# Output of a DFT surrogate for materials that may not exist (not first-principles results)

When amorphous Sn41Ni37Si14Ga8 oxide is calculated with ML-r2SCAN+rVV10 (remark: a learned potential made the glass), the formation energy E_f is -1.92 eV per atom.
When glassy Ta0.57Si0.33Sb0.1 is calculated with ML-r2SCAN+rVV10 (remark: a learned potential made the glass), the formation energy E_f is -0.19 eV per atom.
We ran ML-r2SCAN+rVV10 on glassy Se0.34Ge0.29As0.23Te0.14 (remark: a learned potential made the glass) and found that its formation energy E_f is -0.04 eV per atom.
When amorphous Si48Ba34Zr18 oxide is calculated with ML-r2SCAN+rVV10 (remark: a learned potential made the glass), the formation energy E_f is -3.27 eV per atom.